Learned estimates of DFT results for known or invented materials.

| formula | space group | case | theory | remark | result |
|---|---|---|---|---|---|
| AlCuBaLi | I-4m2 | (116) surface plane | ML-r²SCAN | - | WF 2.6 eV |
| non-crystalline Bi$_{0.47}$Ta$_{0.35}$W$_{0.18}$O$_{2.12}$ | - | - | ML-r2SCAN+rVV10 | a learned potential made the glass | formation energy -2.2 eV per atom |
| Mo$_2$TeSe$_3$ | P2$_1$/m | - | ML-r2SCAN+rVV10 | without LO-TO splitting | highest phonon wavenumber at q = 0 (without LO–TO splitting) 343 cm⁻¹ |
| MnMg$_3$O$_4$ | I4/mmm | - | ML-HSE | - | high-frequency dielectric constant ε$_∞$ 3.4 |
| In3FeSi2S10 | I-42m | neutral S vacancy, S-rich | ML-r²SCAN | - | defect formation energy 1.7 eV |
| Bi$_2$Sr$_6$ON | Fm-3m | (111) surface plane | an ML model of the study of adsorption in HSE06+D4 (starting from r2SCAN+rVV10's structures) | - | HSE06-D4 adsorption energy of CO -1.4 eV |
| Ca-terminated orthorhombic perovskite-type CaSnO$_3$(010) with a Mo(110) overlayer | - | - | ML-r2SCAN+rVV10 with HSE06 band edges | - | n-SBH 0.1 eV |
| Ba3Sr3Sb2N2 | P63/mmc | Li on Sr's site, in the growth that favours it most | ML-r2SCAN+rVV10 with HSE06 band edges | further charges may be stable | E$_{form}$ (E$_F$ at midgap) 0.7 eV |